Estimated by a model fitted to DFT

| Compound | Functional | Remark | Ideal work of separation (W_sep) [J m⁻²] |
|---|---|---|---|
| Pm-3m LiTl(110) on P2/c MgWO4(010) | surrogate r2SCAN+rVV10 | this method failed a lab check: work of separation | 0.9 |
| Pnma SrNbO3(100) on Pm-3m YPt3(110) | surrogate r2SCAN+rVV10 | - | 3.8 |
| Pnnm Pd2B(110) on Fm-3m BaS(100) | surrogate r2SCAN+rVV10 | this method failed a lab check: work of separation | 1.1 |
| Ni3Se2(10-11)/Ac2O3(0001) interface | surrogate r2SCAN+rVV10 | this method failed a lab check: work of separation | 1 |
| Pd2B(110)/ScNi2(110) interface | surrogate r2SCAN+rVV10 | - | 3.8 |
| TeO3(01-12)/SiO2(001) [P41212] interface | surrogate r2SCAN+rVV10 | - | 3.3 |
| TmIn3(100)/hexagonal MoS2(0001) interface | surrogate r2SCAN+rVV10 | this method failed a lab check: work of separation | 1 |
| cubic ZnS(110)/BaNiF6(10-10) interface | surrogate r2SCAN+rVV10 | - | 0.3 |